Estimates for ideal, clean interfaces

[ML-r2SCAN+rVV10] Ca(111) on ZnTiO3(10−14) (ilmenite structure) (remark: this method failed a lab check: a work of adhesion's change between two substrates): work of separation = 1.87 J/m2
[ML-r2SCAN+rVV10] Hf2N2S(0001) (P-3m1)/Ba3Nb2O8(0001) (R-3m) interface: work of separation = 0.45 J/m2
[ML-r2SCAN+rVV10] BiTi8O7(010) (Cmmm)/TiAl(101) (P4/mmm) interface: work of separation = 2.4 J/m2
[ML-r2SCAN+rVV10] Pmn21 WTe2(001) on R-3m CaGa2As2(10-14) (remark: this method failed a lab check: work of separation): work of separation = 0.41 J/m2
[ML-r2SCAN+rVV10] Pm-3m KTaO3(110) on R-3m CdCN2(11-20): work of separation = 1 J/m2
[ML-r2SCAN+rVV10] Ta2Si(101) with an AgMg(110) overlayer (remark: this method has passed no lab check, and failed one on pairs that react): work of separation = 2.35 J/m2
[ML-r2SCAN+rVV10] P42/nmc HfO2(101) on P-3m1 ZrS2(0001): work of separation = 0.49 J/m2
[ML-r2SCAN+rVV10] P4mm PbTiO3(100) on Pm-3m TlBr(100): work of separation = 0.49 J/m2
[ML-r2SCAN+rVV10] Ta-terminated Ta2N(0001) with a Ce(111) overlayer (remark: this method has passed no lab check, and failed one on pairs that react): work of separation = 3.48 J/m2
[ML-r2SCAN+rVV10] Cu2GeTe3(101) (Imm2)/RbN3(100) (I4/mcm) interface (remark: this method failed a lab check: work of separation): work of separation = 0.39 J/m2
[ML-r2SCAN+rVV10] Fm-3m KF(100) on R-3m GeSb2Te4(0001): work of separation = 0.22 J/m2
[ML-r2SCAN+rVV10] BaSnO3(110) (Pm-3m)/CuGaTe2(110) (I-42d) interface: work of separation = 1.22 J/m2
[ML-r2SCAN+rVV10] Mo2B(101) with a Ca(001) overlayer (remark: this method has passed no lab check, and failed one on pairs that react): work of separation = 2.19 J/m2
[ML-r2SCAN+rVV10] AlPO4(0001) (P3_121)/LiNbO2(0001) (P6_3/mmc) interface: work of separation = 2.09 J/m2
[ML-r2SCAN+rVV10] P21/c Co2Al9(001) on F-43m AlSb(100) (remark: this method failed a lab check: work of separation): work of separation = 2.34 J/m2
[ML-r2SCAN+rVV10] SrSe(100) (Fm-3m)/6H SiC(0001)A interface: work of separation = 0.94 J/m2